# Neural-network predictions for materials that may not exist (not simulated directly)

formula	symmetry	system	method	E_vac − E_VBM [eV]
AgTiF6 (01-12)	R-3	from the bulk band edges	ML-DFT-HSE06	10.20
C15H13FN2O (10-2)	P21	from the bulk band edges	ML-DFT-r2SCAN	5.56
monoclinic PdSe2 (101)	-	from the bulk band edges	ML-DFT-r2SCAN	5.55
RuP4 (100)	P21/c	from the bulk band edges	ML-DFT-r2SCAN	5.28
Co3TeO6 (110)	C2/c	from the bulk band edges	ML-r2SCAN+U	6.10
Sc3O5 (001)	P21/c	from the bulk band edges	ML-DFT-HSE06	6.94
In2GeS4	Pnma	(301) surface, from the bulk band edges	ML-DFT-r2SCAN	5.83
RhGe (210)	P213	from the bulk band edges	ML-DFT-HSE06	5.01